# Values estimated by a neural network (not simulated directly)

Ti$_3$Pd$_5$ on an AlGaSb$_2$(110) substrate / ML-r2SCAN / interface energy: 0.10 J/m²
ZrPt$_3$ on a ZnO(000$\bar{1}$) substrate / ML-r2SCAN / interface energy: 0.36 J/m²
TiTe on a GaSb(110) substrate / ML-r2SCAN / interface energy: 0.36 J/m²
Nb$_3$Ga$_2$ on a ZnO(10$\bar{1}$0) substrate / ML-r2SCAN / interface energy: 1.05 J/m²
YGa$_2$ on a BeTe(001) substrate / ML-r2SCAN / interface energy: -0.03 J/m²
IrGa on a GaSb(001) substrate / ML-r2SCAN / interface energy: 0.57 J/m²
Ni$_3$Sb on an AlGaN$_2$(000$\bar{1}$) substrate / ML-r2SCAN / interface energy: 1.89 J/m²
Hf$_2$Ga$_3$ on an InGaAs$_2$(001) substrate / ML-r2SCAN / interface energy: 0.59 J/m²
IrSi on AlN(0001) / ML-r2SCAN / interface energy: 2.04 J/m²
Zr3Si2 on AlAs(001) / ML-r2SCAN / interface energy: 0.55 J/m²
VNi$_2$ on an AlSb(001) substrate / ML-r2SCAN / interface energy: 0.68 J/m²
Pt$_2$Si on a ZnS(110) substrate / ML-r2SCAN / interface energy: 1.29 J/m²
MoNi$_3$ on a Si(001) substrate / ML-r2SCAN / interface energy: -0.30 J/m²
PtBi on ZnO(10-10) / ML-r2SCAN / interface energy: 1.05 J/m²
CuAl$_2$ on a ZnS(001) substrate / ML-r2SCAN / interface energy: 0.48 J/m²
LuB2 on InP(001) / ML-r2SCAN / interface energy: 0.60 J/m²
ScRh on a GaSb(001) substrate / ML-r2SCAN / interface energy: 0.51 J/m²
CuSe$_2$ on a CdZnTe$_2$(110) substrate / ML-r2SCAN / interface energy: 0.25 J/m²
Co on AlN(10-10) / ML-r2SCAN / interface energy: 3.41 J/m²
Ni$_3$B on a CdSe(10$\bar{1}$0) substrate / ML-r2SCAN / interface energy: 1.38 J/m²
LaPd3 on InGaAs2(110) / ML-r2SCAN / interface energy: 0.04 J/m²
Pd3Pb on AlGaN2(000-1) / ML-r2SCAN / interface energy: 1.77 J/m²
Hf on CdZnTe2(001) / ML-r2SCAN / interface energy: 0.13 J/m²
ZrB$_2$ on a Ga$_2$AsSb(001) substrate / ML-r2SCAN / interface energy: 1.74 J/m²
V$_3$B$_2$ on an InAlP$_2$(001) substrate / ML-r2SCAN / interface energy: 0.97 J/m²
Sn on 3C-SiC(001) / ML-r2SCAN / interface energy: 1.61 J/m²
VSn2 on Cd2SeTe(110) / ML-r2SCAN / interface energy: 0.63 J/m²
TaPd$_2$ on a GaP(001) substrate / ML-r2SCAN / interface energy: 0.70 J/m²
ScNi on an AlAs(001) substrate / ML-r2SCAN / interface energy: -0.13 J/m²
Ti$_3$Au on an AlGaAs$_2$(110) substrate / ML-r2SCAN / interface energy: 0.37 J/m²
Ag on a c-BN(110) substrate / ML-r2SCAN / interface energy: 3.74 J/m²
Hf$_2$Cu on a GaP(001) substrate / ML-r2SCAN / interface energy: -0.42 J/m²